These notes report only estimates from a machine-learned model of what the named methods would give, not calculations or measurements. Some random noise has been added.

We report the surrogate r2SCAN relaxed film-substrate work of separation for aluminium diboride-type YB2(10-11) covered first with 7.4e14 atoms/cm² of H and then with RuAl(110) (remark: not checked against measurements) as 2.0 J/m2.
Surrogate r2SCAN puts the work of adhesion (energy per area to part the interface into relaxed surfaces, leaving the impurity where the energy is lower) for In(101) on TiSi(001) (FeB structure) with a sheet density of 1.4e15 Mn atoms per cm² between them (remark: not checked against measurements) at about 2.9 J/m2.
Estimated work of separation (relaxed separated slabs minus the joined interface, per unit area, with the impurity on its preferred side) for the Re(0001)-on-Ta-ended CuAl2-type Ta2B(001) interface carrying 0.13 ML of B (remark: this method has passed no lab check, and failed one on pairs that react) (surrogate r2SCAN+rVV10): 5.4 J/m².
What does surrogate r2SCAN+rVV10 give for the work of separation (relaxed, with the impurity staying on whichever surface gives the lower energy) of Cr(110) on NbB(111) (CrB structure) with F at 12.9 atoms per nm² where the two meet (remark: this method has passed no lab check, and failed one on pairs that react)? 1.1 J/m2.
Our surrogate r2SCAN+rVV10 estimate of the separation energy per unit area (after relaxation, impurity kept on the side that minimizes the energy) for Pd(001) on β-silicon nitride-type Si3N4(0001) with C at a dose of 9.3e14 cm^-2 trapped beneath the film (remark: this method failed its lab check) is 1.7 J/m2.
If surrogate r2SCAN+rVV10 is used for Pt3Sn(111) deposited over C at a dose of 5.0e14 cm^-2 on V-ended aluminium diboride-type VB2(0001) (remark: this method has passed no lab check, and failed one on pairs that react), the resulting relaxed work of separation (cost per unit area of detaching the film, with the impurity on the more favourable face) is 3.6 J/m².
The table lists the surrogate r2SCAN relaxed work of adhesion for Y(0001)/α-MoB-type MoB(112) with Cr at 1 monolayer coverage between film and substrate (remark: not checked against measurements) as about 3.50 J/m2.
The relaxed work of adhesion obtained with surrogate r2SCAN for the Bi(0001)/NiSi(011) (MnP structure) junction incorporating 12.9 Cl atoms per square nanometre (remark: not checked against measurements) is 0.47 J/m2.
For an overlayer of Cr(110) on ZrO2(111) (baddeleyite structure) with N at 0.25 monolayer coverage at the buried interface (remark: not checked against measurements), the surrogate r2SCAN relaxed work of separation (impurity left on the energetically preferred surface) is about 1.2 J/m².
With surrogate r2SCAN, the separation energy per unit area (after relaxation, impurity kept on the side that minimizes the energy) for Al(111) on B-ended aluminium diboride-type ZrB2(0001) with 11.5 atoms/nm² of C between them (remark: not checked against measurements) is about 1.7 J/m².
Here the film-substrate work of separation (including relaxation, with the impurity remaining on the surface where it is more stable) for Al(111) in contact with MoO2(010) (tugarinovite structure) across an interface containing 1.12 ML of Cl (remark: this method has passed no lab check, and failed one on pairs that react) is given by surrogate r2SCAN+rVV10 as 0.4 J/m2.
